compound & space group & theory & heat of formation [eV/atom] \\
\hline
YGa₂Ge₂ & P2/m & ML-r2SCAN & -0.42 \\